Within ML-DFT (r2SCAN), amorphous Zr42Ba32Ti19Ta7 (remark: a learned potential made the glass) is found to have a gravimetric density of 5.33 g/cm3.
VTiS$_2$ (space group P$\bar{3}$m1, No. 164) was studied in ML-DFT (r2SCAN), where its ω$_p$ equals 2.51 eV.
Within ML-DFT (r2SCAN), Dy3CuAcSe7 (space group R3m) (remark: without LO-TO splitting) is found to have a top zone-centre optical mode of 215 cm-1.
Within ML-DFT (r2SCAN), a RuAl contact to 4H-SiC (0001) is found to have an interface energy E$_{int}$ of 1.95 J/m2.
Zn (0001) in contact with TiO$_2$ (100) (rutile structure) was studied in ML-r2SCAN+rVV10 with HSE06 band edges, where its n-type barrier height equals 0.31 eV.
C9H12BrNO3 (space group P21) was studied in ML-r2SCAN+rVV10, where its conduction-band effective mass equals 7.1 m₀.
Within ML-r2SCAN+rVV10, a two-layer MgGa$_2$S$_4$ slab (remark: this method failed a lab check) is found to have a work of separation of 0.253 J/m2.
Within ML-DFT (r2SCAN), Si$_{23.3}$Y$_6$La$_6$O$_{64.7}$ glass (remark: a learned potential made the glass) is found to have a formation energy per atom of -3.21 eV/atom.